Neither calculated nor measured, every value below is a machine-learned model's estimate of what the named method would find. Some random noise has been added.

Next is a single Se atom replacing Ge paired with an interstitial O atom at nearest-neighbour distance in germanium, where surrogate HSE06 puts the pair binding energy (neutral charge states, negative if unbound) at 0.8 eV.
For Ni at a site normally held by Ge as a nearest neighbour of interstitial Cu in SiGe (F-43m), the neutral complex binding energy expected from surrogate HSE06 is 1.8 eV.
We consider Ge (Fd-3m) with the Pd_Ge substitutional defect sitting right next to a single Au atom replacing Ge, for which the surrogate HSE06 pair binding energy (energy of the isolated neutral defects minus that of the neutral pair) is about 0.03 eV.
With the surrogate HSE06 functional, the defect-defect binding energy for one Zn atom in an interstitial position with Zr substituting for Ge as its nearest neighbour in Ge (remark: all defects neutral) works out to 3.29 eV.
In the case of the complex formed when the B interstitial joins the N4V cluster in Ge (Fd-3m), the interstitial binding energy (relative to the existing neutral cluster and a distant neutral interstitial, positive if bound) from surrogate HSE06 is 3.90 eV.
We consider Ba at a site normally held by Si with a substitutional Zn atom as its nearest neighbour in Si, for which the surrogate HSE06 pair binding strength (energy by which the neutral pair lies below its separate neutral constituents) is 1.7 eV.
For the first-neighbour pair formed by interstitial Ag and the Ta_Ge substitutional defect in Ge (remark: all defects neutral), the pair binding energy expected from surrogate HSE06 is 0.7 eV.
With surrogate HSE06, the total binding energy (fully separated minus clustered, neutral charge states throughout) for a vacant site bordered by one Se and three Al in substitutional positions in germanium is 4.14 eV.
In this work, the neutral binding energy (referenced to the two isolated neutral defects, positive if pairing is favoured) for the 1NN complex of Cr at an interstitial site with interstitial Pd in silicon at the surrogate HSE06 level is 1.29 eV.
Surrogate HSE06 predicts the pair stabilization energy (energy saved by combining two neutral defects into a neutral complex) for substitutional Be on the Ge site and the Hf_Ge substitutional defect in adjacent positions in the germanium lattice to be 0.6 eV.
For a complex of S occupying one Si site and substitutional Sr on the Ge site at nearest-neighbour separation in SiGe, ordered as zinc blende (the real alloy is random), the neutral-pair binding energy expected from surrogate HSE06 is 3.1 eV.
For substitutional Zr on the Ge site next to the Sb-on-Ge substitution in germanium, the binding energy (energy released when two neutral defects form a neutral pair) expected from surrogate HSE06 is 1.4 eV.
For one Ti atom in an interstitial position attached to a vacancy decorated with three Sb on adjacent substitutional sites in germanium, the incremental binding energy (separate cluster and interstitial minus the combined complex, all neutral) at the surrogate HSE06 level of theory is 1.77 eV.
Method: surrogate HSE06; property: defect-pair binding energy (all species neutral, positive for attraction); structure: one S atom in place of a host Si atom as a nearest neighbour of the Co_i defect in Si (Fd-3m); value: 0.9 eV.
Within the surrogate HSE06 approximation, the capture energy (drop in energy on adding one neutral interstitial to the neutral cluster) for a complex of one vacancy and two N on adjoining lattice sites in silicon with an extra Fe atom between lattice sites attached takes the value about 1.43 eV.
As for As on the Si sublattice and one Ca atom in place of a host Ge atom in adjacent positions in the SiGe lattice (remark: all defects neutral), the pair binding energy with surrogate HSE06 comes out at 1.95 eV.
Going by surrogate HSE06, the defect-pair binding energy (all species neutral, positive for attraction) for the first-neighbour pair formed by an extra Zr atom between lattice sites and Br at a site normally held by Ge in germanium should be about 2.83 eV.
[surrogate HSE06] The neutral-pair binding energy for substitutional Ru on the Si site as a nearest neighbour of an extra Cl atom between lattice sites in Si (Fd-3m) is 0.41 eV.
